AlHg2AgS4 in I4, Br_S, at the defect's most favorable μ limit by ML-r²SCAN with HSE06 band edges (remark: further charges may be stable) => formation energy ΔEf with the Fermi level at the center of the bandgap 0.1 eV
AlZnGeAs3 in Cm, V_As, at the defect's most favorable μ limit by ML-r²SCAN+rVV10 with HSE06 band edges (remark: further charges may be stable) => formation energy ΔEf with the Fermi level at the center of the bandgap 2.1 eV